Estimated by a model fitted to DFT

{"compound": "palladium(111)–B-terminated scandium diboride (11−21) interface", "method": "ML-estimated r2SCAN+rVV10", "remark": "this method has passed no lab check, and failed one on pairs that react", "W_sep [J/m²]": 4.6}
{"compound": "Fm-3m CoSi2(110) on Fm-3m AcH2(111)", "method": "ML-estimated r2SCAN+rVV10", "W_sep [J/m²]": 2.22}